Learned estimates of DFT results (not calculations).

We ran an ML model of a dielectric-dependent hybrid + SOC on the Ba<sub>0.5</sub>Sr<sub>0.5</sub>Hf<sub>0.25</sub>Sn<sub>0.75</sub>O<sub>3</sub>/KTaO<sub>3</sub> interface grown on PbHfO<sub>3</sub>(001) (remark: this method failed a lab check) and found that its valence-band offset (Ba<sub>0.5</sub>Sr<sub>0.5</sub>Hf<sub>0.25</sub>Sn<sub>0.75</sub>O<sub>3</sub> minus KTaO<sub>3</sub>) is -0.51 eV.

We ran an ML model of a dielectric-dependent hybrid + SOC on AgNbO3/K0.5Na0.5SbO3 on SrTiO3(001) (remark: this method failed a lab check) and found that its valence-band offset (AgNbO<sub>3</sub> minus K<sub>0.5</sub>Na<sub>0.5</sub>SbO<sub>3</sub>) is 1.46 eV.

When the Sr<sub>0.5</sub>Ca<sub>0.5</sub>SnO<sub>3</sub>/KTaO<sub>3</sub> interface grown on La<sub>0.5</sub>Y<sub>0.5</sub>Ga<sub>0.5</sub>Sc<sub>0.5</sub>O<sub>3</sub>(001) is calculated with an ML model of a dielectric-dependent hybrid + SOC (remark: this method failed a lab check), the valence-band offset (Sr<sub>0.5</sub>Ca<sub>0.5</sub>SnO<sub>3</sub> minus KTaO<sub>3</sub>) is -0.45 eV.

When the SrSn<sub>0.25</sub>Ti<sub>0.75</sub>O<sub>3</sub>/K<sub>0.5</sub>Ag<sub>0.5</sub>Ta<sub>0.75</sub>Sb<sub>0.25</sub>O<sub>3</sub> interface grown on SrSnO<sub>3</sub>(001) is calculated with an ML model of a dielectric-dependent hybrid + SOC (remark: this method failed a lab check), the valence-band offset (SrSn<sub>0.25</sub>Ti<sub>0.75</sub>O<sub>3</sub> minus K<sub>0.5</sub>Ag<sub>0.5</sub>Ta<sub>0.75</sub>Sb<sub>0.25</sub>O<sub>3</sub>) is 0.12 eV.

When the KTaO<sub>3</sub>/LaScO<sub>3</sub> interface grown on PbZrO<sub>3</sub>(001) is calculated with an ML model of a dielectric-dependent hybrid + SOC (remark: this method failed a lab check), the valence-band offset (KTaO<sub>3</sub> minus LaScO<sub>3</sub>) is 0.19 eV.

We ran an ML model of a dielectric-dependent hybrid + SOC on the β-Al<sub>0.5</sub>In<sub>0.25</sub>Ga<sub>1.25</sub>O<sub>3</sub>/β-Al<sub>1.25</sub>Ga<sub>0.75</sub>O<sub>3</sub> interface grown on β-Ga<sub>2</sub>Se<sub>3</sub>(−201) (remark: this method failed a lab check) and found that its valence-band offset (β-Al<sub>0.5</sub>In<sub>0.25</sub>Ga<sub>1.25</sub>O<sub>3</sub> minus β-Al<sub>1.25</sub>Ga<sub>0.75</sub>O<sub>3</sub>) is 0.34 eV.

We ran an ML model of a dielectric-dependent hybrid + SOC on the SrZrO<sub>3</sub>/BaZr<sub>0.5</sub>Ti<sub>0.5</sub>O<sub>3</sub> interface grown on Ca<sub>0.5</sub>Pb<sub>0.5</sub>TiO<sub>3</sub>(001) (remark: this method failed a lab check) and found that its valence-band offset (SrZrO<sub>3</sub> minus BaZr<sub>0.5</sub>Ti<sub>0.5</sub>O<sub>3</sub>) is -0.31 eV.

We ran an ML model of a dielectric-dependent hybrid + SOC on the K<sub>0.5</sub>Ag<sub>0.5</sub>TaO<sub>3</sub>/Ca<sub>0.5</sub>Pb<sub>0.5</sub>SnO<sub>3</sub> interface grown on KTaO<sub>3</sub>(001) (remark: this method failed a lab check) and found that its valence-band offset (K<sub>0.5</sub>Ag<sub>0.5</sub>TaO<sub>3</sub> minus Ca<sub>0.5</sub>Pb<sub>0.5</sub>SnO<sub>3</sub>) is -0.56 eV.

When the LaGaO<sub>3</sub>/NaTaO<sub>3</sub> interface grown on GdScO<sub>3</sub>(001) is calculated with an ML model of a dielectric-dependent hybrid + SOC (remark: this method failed a lab check), the valence-band offset (LaGaO<sub>3</sub> minus NaTaO<sub>3</sub>) is 0.14 eV.

When the β-Al<sub>0.25</sub>In<sub>0.25</sub>Ga<sub>1.5</sub>O<sub>3</sub>/β-Al<sub>0.75</sub>Ga<sub>1.25</sub>O<sub>3</sub> interface grown on β-Al<sub>0.5</sub>Ga<sub>1.5</sub>O<sub>3</sub>(001) is calculated with an ML model of a dielectric-dependent hybrid + SOC (remark: this method failed a lab check), the valence-band offset (β-Al<sub>0.25</sub>In<sub>0.25</sub>Ga<sub>1.5</sub>O<sub>3</sub> minus β-Al<sub>0.75</sub>Ga<sub>1.25</sub>O<sub>3</sub>) is 0.10 eV.

We ran an ML model of a dielectric-dependent hybrid + SOC on the Ca<sub>0.5</sub>Pb<sub>0.5</sub>Hf<sub>0.5</sub>Ti<sub>0.5</sub>O<sub>3</sub>/La<sub>0.5</sub>Y<sub>0.5</sub>Al<sub>0.75</sub>Ga<sub>0.25</sub>O<sub>3</sub> interface grown on GdScO<sub>3</sub>(001) (remark: this method failed a lab check) and found that its valence-band offset (Ca<sub>0.5</sub>Pb<sub>0.5</sub>Hf<sub>0.5</sub>Ti<sub>0.5</sub>O<sub>3</sub> minus La<sub>0.5</sub>Y<sub>0.5</sub>Al<sub>0.75</sub>Ga<sub>0.25</sub>O<sub>3</sub>) is 1.33 eV.

When the CaSn<sub>0.25</sub>Ti<sub>0.75</sub>O<sub>3</sub>/PbSn<sub>0.25</sub>Ti<sub>0.75</sub>O<sub>3</sub> interface grown on SrTiO<sub>3</sub>(001) is calculated with an ML model of a dielectric-dependent hybrid + SOC (remark: this method failed a lab check), the valence-band offset (CaSn<sub>0.25</sub>Ti<sub>0.75</sub>O<sub>3</sub> minus PbSn<sub>0.25</sub>Ti<sub>0.75</sub>O<sub>3</sub>) is -1.37 eV.

We ran an ML model of a dielectric-dependent hybrid + SOC on the LaInO<sub>3</sub>/Ba<sub>0.5</sub>Pb<sub>0.5</sub>HfO<sub>3</sub> interface grown on PrScO<sub>3</sub>(001) (remark: this method failed a lab check) and found that its valence-band offset (LaInO<sub>3</sub> minus Ba<sub>0.5</sub>Pb<sub>0.5</sub>HfO<sub>3</sub>) is -0.25 eV.

We ran an ML model of a dielectric-dependent hybrid + SOC on PbSnO3/LaInO3 on LaInO3(001) (remark: this method failed a lab check) and found that its valence-band offset (PbSnO<sub>3</sub> minus LaInO<sub>3</sub>) is 0.40 eV.

When the La<sub>0.5</sub>Y<sub>0.5</sub>ScO<sub>3</sub>/PbHf<sub>0.5</sub>Ti<sub>0.5</sub>O<sub>3</sub> interface grown on KNbO<sub>3</sub>(001) is calculated with an ML model of a dielectric-dependent hybrid + SOC (remark: this method failed a lab check), the valence-band offset (La<sub>0.5</sub>Y<sub>0.5</sub>ScO<sub>3</sub> minus PbHf<sub>0.5</sub>Ti<sub>0.5</sub>O<sub>3</sub>) is -0.99 eV.

We ran an ML model of a dielectric-dependent hybrid + SOC on PbZr0.75Sn0.25O3/PbZrO3 on BaHf0.5Ge0.5O3(001) (remark: this method failed a lab check) and found that its valence-band offset (PbZr<sub>0.75</sub>Sn<sub>0.25</sub>O<sub>3</sub> minus PbZrO<sub>3</sub>) is -0.10 eV.

We ran an ML model of a dielectric-dependent hybrid + SOC on the NaSbO<sub>3</sub>/BaSnO<sub>3</sub> interface grown on SrHfO<sub>3</sub>(001) (remark: this method failed a lab check) and found that its valence-band offset (NaSbO<sub>3</sub> minus BaSnO<sub>3</sub>) is 0.13 eV.

We ran an ML model of a dielectric-dependent hybrid + SOC on the β-Al<sub>0.5</sub>In<sub>0.5</sub>GaO<sub>3</sub>/β-Al<sub>1.25</sub>In<sub>0.5</sub>Ga<sub>0.25</sub>O<sub>3</sub> interface grown on β-Al<sub>0.25</sub>Ga<sub>1.75</sub>O<sub>3</sub>(001) (remark: this method failed a lab check) and found that its valence-band offset (β-Al<sub>0.5</sub>In<sub>0.5</sub>GaO<sub>3</sub> minus β-Al<sub>1.25</sub>In<sub>0.5</sub>Ga<sub>0.25</sub>O<sub>3</sub>) is 0.34 eV.

We ran an ML model of a dielectric-dependent hybrid + SOC on the BaTiO<sub>3</sub>/SrHf<sub>0.25</sub>Ti<sub>0.75</sub>O<sub>3</sub> interface grown on SrZr<sub>0.75</sub>Hf<sub>0.25</sub>O<sub>3</sub>(001) (remark: this method failed a lab check) and found that its valence-band offset (BaTiO<sub>3</sub> minus SrHf<sub>0.25</sub>Ti<sub>0.75</sub>O<sub>3</sub>) is 0.20 eV.

We ran an ML model of a dielectric-dependent hybrid + SOC on the β-Al<sub>0.5</sub>In<sub>0.25</sub>Ga<sub>1.25</sub>O<sub>3</sub>/β-Al<sub>1.5</sub>Ga<sub>0.5</sub>O<sub>3</sub> interface grown on β-Ga<sub>2</sub>O<sub>3</sub>(010) (remark: this method failed a lab check) and found that its valence-band offset (β-Al<sub>0.5</sub>In<sub>0.25</sub>Ga<sub>1.25</sub>O<sub>3</sub> minus β-Al<sub>1.5</sub>Ga<sub>0.5</sub>O<sub>3</sub>) is 0.23 eV.

We ran an ML model of a dielectric-dependent hybrid + SOC on the SrZr<sub>0.75</sub>Sn<sub>0.25</sub>O<sub>3</sub>/PbHf<sub>0.75</sub>Ti<sub>0.25</sub>O<sub>3</sub> interface grown on BaSnO<sub>3</sub>(001) (remark: this method failed a lab check) and found that its valence-band offset (SrZr<sub>0.75</sub>Sn<sub>0.25</sub>O<sub>3</sub> minus PbHf<sub>0.75</sub>Ti<sub>0.25</sub>O<sub>3</sub>) is -1.34 eV.

We ran an ML model of a dielectric-dependent hybrid + SOC on KNb0.5Sb0.5O3/Ba0.5Pb0.5HfO3 on SrTiO3(001) (remark: this method failed a lab check) and found that its valence-band offset (KNb<sub>0.5</sub>Sb<sub>0.5</sub>O<sub>3</sub> minus Ba<sub>0.5</sub>Pb<sub>0.5</sub>HfO<sub>3</sub>) is -1.18 eV.

We ran an ML model of a dielectric-dependent hybrid + SOC on the PbTiO<sub>3</sub>/K<sub>0.5</sub>Ag<sub>0.5</sub>TaO<sub>3</sub> interface grown on BiScO<sub>3</sub>(001) (remark: this method failed a lab check) and found that its valence-band offset (PbTiO<sub>3</sub> minus K<sub>0.5</sub>Ag<sub>0.5</sub>TaO<sub>3</sub>) is 0.87 eV.

When β-Al1.25Ga0.75O3/β-Al0.5In0.5GaO3 on β-Ga2O3(−201) is calculated with an ML model of a dielectric-dependent hybrid + SOC (remark: this method failed a lab check), the valence-band offset (β-Al<sub>1.25</sub>Ga<sub>0.75</sub>O<sub>3</sub> minus β-Al<sub>0.5</sub>In<sub>0.5</sub>GaO<sub>3</sub>) is -0.67 eV.

When NaTa0.5Sb0.5O3/BaSnO3 on BaTiO3(001) is calculated with an ML model of a dielectric-dependent hybrid + SOC (remark: this method failed a lab check), the valence-band offset (NaTa<sub>0.5</sub>Sb<sub>0.5</sub>O<sub>3</sub> minus BaSnO<sub>3</sub>) is 0.11 eV.

We ran an ML model of a dielectric-dependent hybrid + SOC on the LaScO<sub>3</sub>/SrSnO<sub>3</sub> interface grown on Ba<sub>0.5</sub>Pb<sub>0.5</sub>TiO<sub>3</sub>(001) (remark: this method failed a lab check) and found that its valence-band offset (LaScO<sub>3</sub> minus SrSnO<sub>3</sub>) is 0.78 eV.

We ran an ML model of a dielectric-dependent hybrid + SOC on the La<sub>0.5</sub>Bi<sub>0.5</sub>AlO<sub>3</sub>/CaTiO<sub>3</sub> interface grown on CaHf<sub>0.25</sub>Sn<sub>0.75</sub>O<sub>3</sub>(001) (remark: this method failed a lab check) and found that its valence-band offset (La<sub>0.5</sub>Bi<sub>0.5</sub>AlO<sub>3</sub> minus CaTiO<sub>3</sub>) is 0.08 eV.

We ran an ML model of a dielectric-dependent hybrid + SOC on the CaHf<sub>0.5</sub>Ti<sub>0.5</sub>O<sub>3</sub>/KTa<sub>0.5</sub>Nb<sub>0.5</sub>O<sub>3</sub> interface grown on CaSnO<sub>3</sub>(001) (remark: this method failed a lab check) and found that its valence-band offset (CaHf<sub>0.5</sub>Ti<sub>0.5</sub>O<sub>3</sub> minus KTa<sub>0.5</sub>Nb<sub>0.5</sub>O<sub>3</sub>) is -0.15 eV.

When β-Al0.75In0.25GaO3/β-Al0.25In0.5Ga1.25O3 on β-Ga2O3(010) is calculated with an ML model of a dielectric-dependent hybrid + SOC (remark: this method failed a lab check), the valence-band offset (β-Al<sub>0.75</sub>In<sub>0.25</sub>GaO<sub>3</sub> minus β-Al<sub>0.25</sub>In<sub>0.5</sub>Ga<sub>1.25</sub>O<sub>3</sub>) is -0.13 eV.

When the β-In<sub>0.25</sub>Ga<sub>1.75</sub>O<sub>3</sub>/β-Al<sub>0.75</sub>Ga<sub>1.25</sub>O<sub>3</sub> interface grown on β-Al<sub>2</sub>O<sub>3</sub>(001) is calculated with an ML model of a dielectric-dependent hybrid + SOC (remark: this method failed a lab check), the valence-band offset (β-In<sub>0.25</sub>Ga<sub>1.75</sub>O<sub>3</sub> minus β-Al<sub>0.75</sub>Ga<sub>1.25</sub>O<sub>3</sub>) is 0.15 eV.

When the β-Ga<sub>2</sub>O<sub>3</sub>/β-Al<sub>1.25</sub>Ga<sub>0.75</sub>O<sub>3</sub> interface grown on β-La<sub>0.5</sub>Ga<sub>1.5</sub>O<sub>3</sub>(001) is calculated with an ML model of a dielectric-dependent hybrid + SOC (remark: this method failed a lab check), the valence-band offset (β-Ga<sub>2</sub>O<sub>3</sub> minus β-Al<sub>1.25</sub>Ga<sub>0.75</sub>O<sub>3</sub>) is 0.18 eV.

When β-Ga2O3/β-AlGaO3 on β-Al0.75In0.25GaO3(010) is calculated with an ML model of a dielectric-dependent hybrid + SOC (remark: this method failed a lab check), the valence-band offset (β-Ga<sub>2</sub>O<sub>3</sub> minus β-AlGaO<sub>3</sub>) is 0.00 eV.